Machine-learning estimates, not calculations

formula, method, W_sep [J m⁻²]
Gd2BiO2 (101)/hexagonal Co (0001), ML-predicted r²SCAN+rVV10, 1.82
C2/m Nb6C5(110) on P63/m Nb3S4(11-20), ML-predicted r²SCAN+rVV10, 2.01
R-3m RbErS2(10-11) on F-43m YPtSb(110), ML-predicted r²SCAN+rVV10, 1.02
VS4 (11-1)/tetragonal BaTiO3 (210), ML-predicted r²SCAN+rVV10, 0.5